# Learned estimates of DFT results for known or invented materials (not calculations)

We ran ML-RPBE on the (11-2) face of SrCa4O5 [C2/m] and found that its DFT-RPBE CO adsorption energy is -0.46 eV.
We ran ML-RPBE on the (001) face of Au3Sn [Cmcm] and found that its energy of oxygen adsorption with the revised Perdew–Burke–Ernzerhof (RPBE) functional is 1.80 eV.
We ran ML-r²SCAN on the (001) face of Pb3VGa4 [Imm2] and found that its ΔE_H* (r2SCAN) is 0.10 eV.
We ran an ML model of the study of adsorption in HSE06 (starting from r2SCAN's structures) on the (131) face of NbPt5 [Cmmm] and found that its Ead of F using HSE06 is -0.90 eV.
We ran an ML model of the study of adsorption in HSE06+D4 (starting from r2SCAN's structures) on the (110) surface of La2AlWN5 [P42/mbc] and found that its HSE06+D4 adsorption energy of oxygen is 0.02 eV.
When the (001) face of SrRhO3 [Cmcm] is calculated with ML-r²SCAN, the adsorption energy of H2O calculated with the r²SCAN functional is -1.16 eV.
When the (010) face of La2Al4O9 [Pbam] is calculated with ML-RPBE, the energy of sulfur adsorption with the revised Perdew–Burke–Ernzerhof (RPBE) functional is 0.38 eV.
When the (0001) face of Nb4GaSnC2 [P-6m2] is calculated with ML-r²SCAN, the ΔE_Cl* (r2SCAN) is -2.78 eV.
We ran an ML model of the study of adsorption in HSE06+D4 (starting from r2SCAN's structures) on the (120) face of Ni3IrGe2 [Pmc2_1] and found that its energy of adsorption of CO from the D4-corrected HSE06 hybrid functional is -2.52 eV.
We ran an ML model of the study of adsorption in HSE06+D4 (starting from r2SCAN's structures) on the (011) surface of MnTc4O6 [P21/m] and found that its HSE06+D4 adsorption energy of oxygen is -0.16 eV.
When the (001) face of BaZr7GeRh8Pb7 [Pmma] is calculated with ML-RPBE, the DFT-RPBE CO adsorption energy is -0.37 eV.
When the (023) face of Ca3Ga3Sn3As2Ru2 [Cmcm] is calculated with ML-RPBE, the DFT-RPBE OH adsorption energy is -0.95 eV.
We ran ML-BEEF-vdW, on RPBE's structures on the (031) face of Hf5Rh4 [Pnma] and found that its adsorption energy ΔE_H calculated with the BEEF-vdW functional is -0.86 eV.
When the (101) surface of AcMgZn [Pnma] is calculated with ML-RPBE, the energy of carbon adsorption with the revised Perdew–Burke–Ernzerhof (RPBE) functional is 2.26 eV.
When the (211) face of Ir3Sn [Pm-3m] is calculated with ML-r²SCAN, the adsorption energy of OH calculated with the r²SCAN functional is -0.01 eV.
When the (100) face of SrFeCoP2 [I-4m2] is calculated with ML-r²SCAN, the ΔE_C* (r2SCAN) is 2.69 eV.